crystal, symmetry, system, theory, remark, transition level above valence band (0/-1) [eV]
tetragonal Ca3CdTe4, "P-4m2, No. 115", point defect Cd(Te), ML-r2SCAN+rVV10 with HSE06 band edges, further charges may be stable, 2.46
ZnTaO3F, P-1, W on Ta's site, ML-r2SCAN with HSE06 band edges, further charges may be stable, 4.98
SrGe2P2, P42mc, O on P's site, ML-HSE, further charges may be stable, 0.75
Na2SBr6, P4/mnc, Br vacancy, ML-DD-RSH-CAM, further charges may be stable, 2.21
tetragonal aluminum orthoniobate, "I41md, No. 109", point defect v(Nb), ML-r2SCAN with HSE06 band edges, further charges may be stable, 1.24
tetragonal ordered In0.5Al0.5As, "I-42d, No. 122", point defect Hf(In), ML-DD-RSH-CAM, further charges may be stable, 1.96
PbS, Fm-3m, Ni on Pb's site, ML-r2SCAN+rVV10 with HSE06 band edges, further charges may be stable, 0.58
orthorhombic AgVO3·H2O, "Pnma, No. 62", point defect N(O), ML-r2SCAN+rVV10 with HSE06 band edges, further charges may be stable, 1.40
rhombohedral ordered Cd0.5Zn0.5Te, "R3m, No. 160", point defect Li(Cd), ML-r2SCAN+rVV10 with HSE06 band edges, further charges may be stable, 0.05
cubic silver hexachloroplatinate(IV), "Fm-3m, No. 225", point defect Pt(i), ML-r2SCAN+rVV10 with HSE06 band edges, further charges may be stable, 1.96
cubic ordered Ge0.125Si0.875, "P-43m, No. 215", point defect Se(Ge), ML-r2SCAN with HSE06 band edges, further charges may be stable, 1.33
trigonal ScInWO6, "P-31c, No. 163", point defect O(i), ML-HSE, further charges may be stable, 2.69